Calculated results with some random noise added

Q: What does approximate HSE06 hybrid DFT give for a Ta–Y defect pair ($\mathrm{Ta_{Hf}}$–$\mathrm{Y_{Hf}}$) in m-hafnium dioxide?
A: The pair binding energy (neutral pair from neutral constituents, positive means attraction) is 4.32 eV.